Machine-learning estimates for possibly hypothetical materials (not first-principles results):

Task: estimate the ML-r2SCAN result for Ho2MnIn4Os3Ru2 (space group R-3m, no. 166).
Answer: bulk modulus 151 GPa

Q: What does ML-r2SCAN give for Mo0.81Si0.19 glass (remark: a learned potential made the glass)?
A: The density is 8.97 g/cm³.

Task: estimate the ML-HSE06 + spin-orbit coupling result for an In0.5625Al0.4375As0.9375P0.0625/Ga0.5Al0.5Sb heterostructure grown on GaSb(001) (remark: this method failed a lab check).
Answer: electron barrier from the first layer into the second 0.77 eV

Q: What does ML-RPBE give for the (103) surface of SrZn5Au2 (space group Immm)?
A: The adsorption energy of H by RPBE is 0.12 eV.